Estimates, from a fitted model

Columns: ML-estimated Debye temperature [K]; ML-estimated formation enthalpy [eV/atom]; ML-estimated volume per atom [Å³]; ML-estimated highest zone-center phonon frequency [cm-1]
Nb₂Ge₀.₃As₀.₇C = 482 -0.71 14.01 618
Sr5Ga4Bi5 = 172 -0.68 31.5 186
Sr₂Cd₀.₉₉Ni₀.₀₁O₃ = 389 -2.47 15.51 482
Ni₁₂Eu₂As₇ (P6₃/m, No. 176) = 306 -0.54 14.24 301
Sb₂OsRu₆ = 299 0.00 15.15 264
LiC₂ = 519 0.02 10.47 1929
Pd₀.₉₉Te₀.₂₁Bi₀.₅₆Ga₀.₂₄ = 163 -0.41 20.0 203
Nb₂Cs₃Te₁₁ (P2₁/c, No. 14) = 129 -0.63 38.3 248
Ca₂.₃Gd₁.₇Bi₃ (I-43d, No. 220) = 183 -1.00 30.9 176
Ti₀.₃₂Nb₀.₆₈ (Cmcm, No. 63) = 257 -0.03 17.90 243
BIrC₂N₁₀ = 317 0.32 14.80 2587
Gd0.97Sm0.03 (P63/mmc) = 177 -0.08 33.2 121
SnAgNa₂ = 215 -0.20 24.9 206
Eu₃Ge₂As₄ (P2₁/c, No. 14) = 230 -0.95 25.7 252
Fe₃Sr₂As₂O₂ = 287 -1.42 16.65 471
AuInMn₃ = 272 -0.13 16.69 240
KPd2Sn = 173 -0.44 24.1 211
Fe₂O₅ = 495 -1.06 10.78 814
Ni₀.₄₉₉₈Zn₀.₂₁₄₂Ga₀.₁₉₅S = 329 -0.70 17.64 407
Ni₃Co₄Mn = 447 -0.09 11.34 280
Er₀.₉Sr₀.₁Pd₃P (Pnma, No. 62) = 246 -1.00 16.44 324
FeNdGe₃ = 303 -0.52 18.32 291
EuSn4 = 181 -0.45 27.4 150
Ta₂Hg₂O₇ = 317 -2.11 13.06 870
CrPH₆NO₅ = 439 -1.36 8.96 3087
NdCoOs₂ = 206 -0.10 16.89 260
AuBiS = 122 -0.16 24.8 301
HfGdPN₃ (Fm-3m, No. 225) = 436 -1.48 13.06 854
NiGa₂Yb = 268 -0.61 16.90 245
Al₄Gd = 378 -0.36 19.62 359
NiSeTe = 233 -0.27 20.0 252
Sb2W = 283 0.06 21.6 233